Rough figures, taken from calculations and perturbed at random

approximate HSE predicts that Mg on Si's site next to interstitial F in alpha-quartz SiO2 (space group P3221) (remark: Mg_Si–F_i(+2) can rearrange into a lower defect; the host may rearrange around Mg_Si–F_i(+2); Mg_Si–F_i can rearrange into a lower defect; the host may rearrange around Mg_Si(+1); a lower state of Mg_Si(+1) may be missing; F_i(+1) can rearrange into a lower defect; F_i can rearrange into a lower defect) has a binding energy (positive if they attract) (Fermi level at the valence band's top) of 1.33 eV.
approximate HSE predicts that a complex of a substitutional La impurity at the Zr site and a substitutional La impurity at the Hf site in HfZrO4 (space group Pc) (ordered mixed crystal) (remark: the host may rearrange around La_Hf–La_Zr(+2); the host may rearrange around La_Hf(+2); the host may rearrange around La_Zr(+2)) has a binding energy (positive if they attract) (Fermi level at the host's own trapped hole's level) of 0.79 eV.